| crystal | method | remark | conduction-edge offset (Lu₀.₆Ga₀.₄O₁.₅ relative to WS₂) [eV] |
|---|---|---|---|
| a-Lu₀.₆Ga₀.₄O₁.₅/monolayer WS₂ interface | ML-r2SCAN with hybrid band edges | a learned potential made the glass; this method failed a lab check | 1.76 |